A fitted model's guesses for possibly hypothetical materials (not simulated directly)

When the interface between rhodium(111) and tantalum(V) nitride (110) (pseudobrookite structure) is calculated with ML-r2SCAN+rVV10 with HSE06 band edges, the Schottky barrier height for electrons is 0.74 eV. When the interface between rhodium(001) and tantalum pentoxide (110) (B-type pentoxide structure) is calculated with ML-r2SCAN+rVV10 with HSE06 band edges, the Schottky barrier height for electrons is 2.04 eV. We ran ML-r2SCAN+rVV10 with HSE06 band edges on the interface between titanium aluminide (101) and magnesium titanate (0001) (ilmenite structure) and found that its Schottky barrier height for electrons is 0.56 eV. We ran ML-r2SCAN+rVV10 with HSE06 band edges on the interface between nickel monoaluminide (110) and silica(100) (rutile structure) and found that its Schottky barrier height for electrons is 2.63 eV. When the interface between AgMg(110) and calcium zirconate (001) (orthorhombic perovskite structure) is calculated with ML-r2SCAN+rVV10 with HSE06 band edges, the Schottky barrier height for electrons is 1.31 eV. We ran ML-r2SCAN+rVV10 with HSE06 band edges on the interface between iron(110) and Zr-terminated strontium zirconate (101) (orthorhombic perovskite structure) and found that its Schottky barrier height for electrons is 1.85 eV. When the interface between tungsten(110) and thorium dioxide (111) (fluorite structure) is calculated with ML-r2SCAN+rVV10 with HSE06 band edges, the Schottky barrier height for electrons is 2.04 eV. When TiAl(101) on In2O3(0001) (corundum structure) is calculated with ML-r2SCAN+rVV10 with HSE06 band edges, the Schottky barrier height for electrons is -0.74 eV. We ran ML-r2SCAN+rVV10 with HSE06 band edges on the interface between magnesium(0001) and zinc oxide (10$\bar{1}$0) (wurtzite structure) and found that its Schottky barrier height for electrons is -0.36 eV. When the interface between titanium aluminide (101) and silica(0001) (quartz structure) is calculated with ML-r2SCAN+rVV10 with HSE06 band edges, the Schottky barrier height for electrons is 2.26 eV. We ran ML-r2SCAN+rVV10 with HSE06 band edges on the interface between tin(100) and sodium tantalate (001) (orthorhombic perovskite structure) and found that its Schottky barrier height for electrons is 0.07 eV. When Pt(001) on Y2SiO5(−111) (X2 oxyorthosilicate structure) is calculated with ML-r2SCAN+rVV10 with HSE06 band edges, the Schottky barrier height for electrons is 3.81 eV.